tetragonal Sn$_{5}$AsTe$_{4}$ (I4, #79) / ML-r2SCAN+rVV10 / plasma frequency 3.6 eV
hexagonal Li$_{5}$OIr$_{4}$ (P$\bar{6}$m2, #187) / ML-r2SCAN+rVV10, from the Fermi surface / mean plasma frequency 6.6 eV
Ti4W5Al (P4/m) / ML-r2SCAN meta-GGA / plasma frequency 3.7 eV
orthorhombic Sc$_{2}$NiP (Amm2, #38) / ML-r2SCAN meta-GGA / plasma frequency 3.1 eV
monoclinic Mg$_{8}$Rh$_{2}$Au (C2/m, #12) / ML-r2SCAN meta-GGA / plasma frequency 5.0 eV
orthorhombic Ca$_{2}$Au$_{2}$N (Immm, #71) / ML-r2SCAN meta-GGA / plasma frequency 4.0 eV
orthorhombic MgZnAl$_{6}$ (Amm2, #38) / ML-r2SCAN meta-GGA / plasma frequency 9.7 eV
monoclinic Sn$_{4}$As$_{6}$P (Cc, #9) / ML-r2SCAN+rVV10 / plasma frequency 2.0 eV
Sr2Cu4AgSb3 (P-4m2) / ML-r2SCAN meta-GGA / plasma frequency 3.5 eV
orthorhombic Ca$_{2}$Ni$_{2}$Rh$_{3}$B$_{4}$ (Fmmm, #69) / ML-r2SCAN meta-GGA / plasma frequency 3.0 eV
tetragonal Sc$_{2}$Pd$_{3}$PtSb$_{4}$ (P$\bar{4}$m2, #115) / ML-r2SCAN meta-GGA / plasma frequency 3.5 eV
tetragonal La$_{4}$Mg$_{2}$Zn$_{33}$Ni$_{5}$ (P4/mmm, #123) / ML-r2SCAN meta-GGA / plasma frequency 3.5 eV
monoclinic Mg$_{4}$ZrScNiRu (Pm, #6) / ML-r2SCAN meta-GGA / plasma frequency 3.0 eV
triclinic Ba$_{3}$RuP$_{3}$ (P$\bar{1}$, #2) / ML-r2SCAN meta-GGA / plasma frequency 1.2 eV
tetragonal Al$_{9}$Zn$_{8}$Cd$_{4}$Te$_{3}$ (I4/mmm, #139) / ML-r2SCAN meta-GGA / plasma frequency 4.8 eV
rhombohedral Cs$_{4}$Au$_{7}$Sn$_{2}$ (R$\bar{3}$m, #166) / ML-r2SCAN meta-GGA / plasma frequency 2.2 eV
Ca3Y3Zn4Pt2 (P4/nmm) / ML-r2SCAN meta-GGA / plasma frequency 3.5 eV
tetragonal HfZrCu (P4/nmm, #129) / ML-r2SCAN meta-GGA / plasma frequency 3.6 eV
tetragonal BaCu$_{2}$Sb$_{2}$ (I4/mmm, #139) / ML-r2SCAN meta-GGA / plasma energy in r2SCAN 4.1 eV
orthorhombic RhPtAlGa (Pmmm, #47) / ML-r2SCAN meta-GGA / plasma frequency 6.3 eV
tetragonal ScTi$_{4}$N$_{2}$ (P$\bar{4}$m2, #115) / ML-r2SCAN meta-GGA / plasma frequency 2.7 eV
tetragonal Pd$_{6}$AuZn (P4/mmm, #123) / ML-r2SCAN meta-GGA / plasma frequency 5.7 eV
hexagonal Sm$_{5}$Ti$_{3}$ (P6$_{3}$/mcm, #193) / ML-r2SCAN meta-GGA / plasma frequency 1.8 eV
tetragonal La$_{2}$Sc$_{2}$SiSnC (I4/mmm, #139) / ML-r2SCAN meta-GGA / plasma frequency 1.2 eV
ScNbRuCu (P4mm) / ML-r2SCAN meta-GGA / plasma frequency 4.0 eV
Ta2Co9Ni22 (Pm-3m) / ML-r2SCAN meta-GGA / plasma frequency 3.1 eV
orthorhombic TmTa$_{4}$B$_{10}$ (Cmmm, #65) / ML-r2SCAN meta-GGA / plasma frequency 5.2 eV
cubic InPt$_{7}$ (Fm$\bar{3}$m, #225) / an ML model of the bands' velocities (r2SCAN, with PBEsol's spin-orbit correction) / plasma energy in r2SCAN 5.6 eV
ZrHf2Ga4 (I4/mmm) / ML-r2SCAN meta-GGA / plasma frequency 4.1 eV
tetragonal Mg$_{2}$OSn (P4/mmm, #123) / ML-r2SCAN meta-GGA / plasma frequency 7.0 eV
monoclinic Zr$_{12}$Sc$_{3}$Ti$_{2}$Ge$_{6}$N$_{6}$ (P2$_{1}$/m, #11) / ML-r2SCAN meta-GGA / plasma energy in r2SCAN 2.2 eV
tetragonal Pt$_{7}$HfGe$_{2}$ (I4/mmm, #139) / ML-r2SCAN meta-GGA / plasma frequency 4.1 eV